Estimated by a model fitted to DFT

| Crystal | Functional | Remark | Work of separation [J/m²] |
|---|---|---|---|
| I-42d AgAlSe2(110) on P312 SrGeTeO6(11-20) | ML-predicted r2SCAN+rVV10 | - | 1.28 |
| interface between Au(111) and BaO-ended BaSnO3(001) (cubic perovskite type) | ML-predicted r2SCAN+rVV10 | this method failed a lab check: a work of adhesion's change between two substrates | 0.58 |
| orthorhombic TiGe2(010)/cubic LiZn(110) | ML-predicted r2SCAN+rVV10 | - | 1.8 |
| hexagonal WC(11-20)/hcp Os(10-11) | ML-predicted r2SCAN+rVV10 | - | 6.44 |
| P63/mmc V2AlC(10-10) on Pnma Cr3C2(101) | ML-predicted r2SCAN+rVV10 | - | 4.62 |
| cubic MgAg(110)/B2 YAg(111) | ML-predicted r2SCAN+rVV10 | - | 2.06 |
| tetragonal ZrO2(101)/rhombohedral RbHoSe2(0001) | ML-predicted r2SCAN+rVV10 | - | 0.22 |
| P63/mmc AuSn(0001) on C2/m TaSb2(20-1) | ML-predicted r2SCAN+rVV10 | - | 1.52 |
| Fd-3m PrPt2(111) on I4/mcm CuAl2(110) | ML-predicted r2SCAN+rVV10 | - | 3.15 |
| fluorite-type HgF2(100)/orthorhombic RuAs2(101) | ML-predicted r2SCAN+rVV10 | - | 2.1 |
| cubic Laves phase ScNi2(111)/tetragonal AgYTe2(101) | ML-predicted r2SCAN+rVV10 | this method failed a lab check: work of separation | 1.82 |
| orthorhombic SrHfO3(001)/cubic PbTiO3(110) | ML-predicted r2SCAN+rVV10 | - | 2.93 |